Estimated by a model fitted to DFT

| Crystal | Case | Functional | Remark | Trap level E_t − E_v (+/0) [eV] |
|---|---|---|---|---|
| ferroelectric orthorhombic HfO2 | complex formed by Fe on the Hf site and In on the Hf site | ML-HSE06 | shallow levels aren't counted | 0.66 |